Estimates, from a fitted model

# ML-estimated elastic constant C44 [GPa]; ML-estimated formation enthalpy [eV/atom]; ML-estimated volume per atom [Å³/atom]; ML-estimated thermal conductivity [W m⁻¹ K⁻¹]; ML-estimated incompressibility [GPa]
Rh1.38Pb1.62: 45.2, -0.17, 20.5, 17.4, 107
Rh2CrPb: 80, -0.18, 15.50, 12.1, 169
LuGd2BrO4: 36.2, -3.6, 16.98, 2.69, 94
W5GeB2: 173, -0.20, 12.70, 19.7, 321
Tl0.2B0.8Sc: 66, -0.70, 15.29, 24.6, 106
Cs2AgSmCl6: 7.9, -2.2, 31.3, 0.444, 26.1
cubic Nb0.12Pt0.88 (Fm-3m): 109, -0.32, 15.15, 29.8, 273
CeNi4Cu: 67, -0.31, 13.78, 22.8, 146